Estimated by a model fitted to DFT

With ML-r²SCAN+rVV10, we obtain for Ce(111) on a fluorite-structured CdF<sub>2</sub>(111) substrate (remark: this method failed a lab check: a work of adhesion's change between two substrates) a W<sub>sep</sub> of 2.83 J/m².
Calculations on a cubic Nb<sub>3</sub>Pt(110)/fcc Pt(110) stack with ML-r²SCAN+rVV10 yield a W<sub>sep</sub> of 5.73 J/m².
Calculations on a fcc Cu(110)/cubic Mo<sub>3</sub>Ga(111) stack with ML-r²SCAN+rVV10 yield a W<sub>sep</sub> of 4.16 J/m².
Calculations on Pm-3m YAg(100) on Pnma Ni2Si(100) with ML-r²SCAN+rVV10 yield a W<sub>sep</sub> of 4.23 J/m².
Calculations on an orthorhombic PtSi(011)/cubic YZn(111) stack with ML-r²SCAN+rVV10 yield a W<sub>sep</sub> of 3.17 J/m².
With ML-r²SCAN+rVV10, we obtain for a cubic V<sub>3</sub>Sb(110)/hexagonal Dy(10-11) stack a W<sub>sep</sub> of 3.35 J/m².
Calculations on an orthorhombic Mo<sub>2</sub>C(101)/fcc Th(111) stack with ML-r²SCAN+rVV10 yield a W<sub>sep</sub> of 3.89 J/m².
Calculations on a hexagonal YB<sub>2</sub>(11-20)/cubic Ba<sub>3</sub>SnO(110) stack with ML-r²SCAN+rVV10 yield a W<sub>sep</sub> of 1.22 J/m².